These calculated values have been blurred a little, so none is exact

Formula & Symmetry & Case & Functional & Remark & Result \\
\hline
hafnium zirconate & Pc & Y-vacancy pair (Y$_\text{Zr}$–V$_\text{O}$), ordered alloy structure & approximate HSE06 & - & transition level ε(1+/0) measured down from the CBM 1.53 eV \\
β-trisilicon tetranitride & - & O-O pair (O$_\text{N}$–O$_\text{i}$) & approximate HSE06 & - & transition level ε(1-/3-) measured down from the CBM -0.19 eV \\
alpha-quartz silicon(IV) oxide & P3$_{2}$21 & As-C pair (As$_\text{Si}$–C$_\text{Si}$) & approximate HSE06 & the host may rearrange around As_Si–C_Si(-1) & transition level ε(1+/1-) measured down from the CBM 3.9 eV \\
monoclinic HfO2 & P21/c & Ti on Hf's site next to a vacancy of O & approximate HSE06 & - & transition level ε(1-/2-) measured down from the CBM 0.3 eV \\